RuSc16Pt15O56 in R-3m / ML-r2SCAN and r2SCAN+rVV10 / static dielectric constant: 16.8
amorphous hafnium silicate with a crystalline Mo3Ta overlayer / ML-r²SCAN (remark: a learned potential made the glass; this method failed a lab check) / gate electrode EWF: 4.22 eV
scandium trialuminide (111) deposited on yttrium tantalate (010) / ML-r2SCAN+rVV10 (remark: this method failed a lab check) / ideal work of separation: 0.77 J/m²
Ni2FeB4 in Immm, (110)-oriented surface / ML-r²SCAN / work function: 5.13 eV